Estimated by a model fitted to DFT

compound & symmetry & system & theory & remark & result \\
\hline
bulk hexagonal BN & - & Ca_B substitutional defect and a single F atom replacing N side by side & surrogate HSE06 & shallow levels aren't counted & transition level above valence band (0/-1) 4.17 eV \\
α-quartz SiO2 & - & Te_O substitutional defect next to the Ge-on-Si substitution & ML-predicted HSE06 & - & binding energy, neutral complex from neutral partners 0.63 eV \\
ZB GaAs & - & F_i defect in the first coordination shell of an empty Ga lattice site & surrogate HSE06 & - & energy gain upon v_Ga(-2) + F_i(-1) → v_Ga–F_i(-3) 0.14 eV \\
bixbyite In2O3 & - & complex of the Cd-on-In substitution and the O interstitial at nearest-neighbour separation & surrogate HSE06 & - & binding energy of the pair in charge state -1 0.15 eV \\
monoclinic HfO2 & - & As on O's site next to a vacancy of Hf & surrogate HSE06 & - & binding energy associated with As_O(+3) + v_Hf(0) → As_O–v_Hf(+3) 8.46 eV \\
wurtzite AlN & - & substitutional Sn on the Al site next to substitutional Y on the Al site & ML-estimated HSE06 & - & binding energy for all-neutral constituents 0.18 eV \\
wurtzite GaN & - & Sb in place of one Ga atom next to a Ga interstitial & ML-estimated HSE06 & - & energy gain upon Sb_Ga(+2) + Ga_i(+1) → Sb_Ga–Ga_i(+3) -0.89 eV \\
rhombohedral LaAlO3 & R-3c & Ca in place of one La atom next to Ta at a La site & estimated HSE06 & shallow levels aren't counted & ε(+1/0) − E_V 4.12 eV \\
2H-WS2 & - & Re-on-W substitution adjacent to a single Ni interstitial & estimated HSE06 & - & pair binding energy (Re_W(+1) + Ni_i(0) → Re_W–Ni_i(+1)) -0.07 eV \\
cubic ZnSe & - & nearest-neighbor pair of a W atom occupying a Zn site and Be replacing a Zn atom & surrogate HSE06 & shallow levels aren't counted & transition level below conduction band (0/-1) 0.07 eV \\
α-Al2O3 & R-3c & Ta occupying one Al site directly beside an extra Cu atom between lattice sites & estimated HSE06 & shallow levels aren't counted & energy of the -1/-2 transition above the valence band top 7.54 eV \\
cubic Y2O3 & Ia-3 & Ge atom occupying an Y site paired with Ti replacing an Y atom & estimated HSE06 & - & E_B (neutral) 1.37 eV \\
4H-SiC & - & B on Si's site next to Sr on Si's site & estimated HSE06 & - & pair binding energy for a Fermi level at the valence band's top 1.51 eV \\
InGaZnO4 & P2/m & Li on In's site next to W on In's site, an ordered alloy & surrogate HSE06 & - & fixed-charge binding energy for Li_In(-2) + W_In(+2) → Li_In–W_In(0) 1.67 eV \\
monoclinic ZrO2 & P21/c & nearest-neighbour configuration of the Ti_Zr substitutional defect and a single Li interstitial & ML-HSE06 & - & energy gain upon Ti_Zr(0) + Li_i(+1) → Ti_Zr–Li_i(+1) 0.35 eV \\
β-Si3N4 & - & S on N moving with a neighbouring V_N carrying total charge 0 & surrogate r2SCAN & - & migration barrier 5.33 eV \\
Hf0.5Zr0.5O2 in hafnia's polar orthorhombic form, with Hf and Zr in alternate (001) planes & - & nearest-neighbour pair of the Li_Zr substitutional defect and the Li interstitial & estimated HSE06 & - & charge-conserving binding energy for Li_Zr(+1) + Li_i(+1) → Li_Zr–Li_i(+2) 0.66 eV \\
alpha-quartz GeO2 & P3121 & nearest-neighbor pair of interstitial F and a C_O substitution & ML-estimated HSE06 & - & binding energy in the neutral charge state 3.02 eV \\
MgO & Fm-3m & interstitial N next to interstitial Ni & ML-estimated HSE06 & shallow levels aren't counted & (+4/+3) level measured from the valence band maximum 0.13 eV \\
ZnTe & F-43m & Mo(i) with charge +4, zinc-blende & ML-estimated r2SCAN & - & rate-limiting migration barrier 1.31 eV \\
wurtzite ZnO & P63mc & Ga_Zn-K_i pair & ML-estimated HSE06 & - & binding energy for all-neutral constituents -0.5 eV \\
wurtzite BeO & - & complex of Ca in place of one Be atom and Te in place of one O atom & ML-predicted HSE06 & - & binding energy when E_F lies at the valence band's top 1.67 eV \\
InP & F-43m & interstitial palladium diffusion, zinc-blende, charge +2 & ML-HSE06 & - & diffusion barrier 0.88 eV \\
Ga2O3 & C2/m & Cr migration by the interstitial mechanism, β-phase, charge +1 & estimated r2SCAN & - & activation energy for migration 0.3 eV \\
SiGe, ordered as zinc blende (the real alloy is random) & - & one La atom in place of a host Si atom adjacent to S on the Si sublattice & ML-predicted HSE06 & - & binding energy (positive if they attract) (Fermi level at the valence band's top) 0.31 eV \\
hafnon (HfSiO4) & - & Zn_Si-V_O complex & ML-estimated HSE06 & shallow levels aren't counted & ε(+1/0) − E_V 0.85 eV \\
fluorite CaF2 & - & complex of a B atom occupying a Ca site and substitutional Ga on the Ca sublattice & ML-HSE06 & - & complex binding energy, B_Ca(-1) + Ga_Ca(-1) → B_Ca–Ga_Ca(-2) 1.4 eV \\
C & Fd-3m & nearest-neighbor pair of O in place of one C atom and In on the C site & ML-HSE06 & - & stabilization energy of the pair in In_C(-1) + O_C(-1) → In_C–O_C(-2) 3.55 eV \\
2H-WSe2 & - & complex of substitutional Re on the W sublattice and Sn in place of one W atom & ML-HSE06 & - & binding energy (positive if they attract) (between neutral defects) 1.14 eV \\
orthorhombic Si2N2O & - & Ti occupying one Si site in the first coordination shell of substitutional Nb on the Si site & ML-estimated HSE06 & shallow levels aren't counted & E(+1/0) − E_VBM 3.17 eV \\
ZrSiO4 & I41/amd & interstitial Cu next to interstitial N & surrogate HSE06 & - & binding energy for Cu_i(-1) + N_i(-2) → Cu_i–N_i(-3) 0.1 eV \\
rutile (TiO2) & - & N substituting for O and F on the O sublattice on neighbouring sites & ML-HSE06 & - & binding energy associated with F_O(+1) + N_O(+4) → F_O–N_O(+5) -0.01 eV \\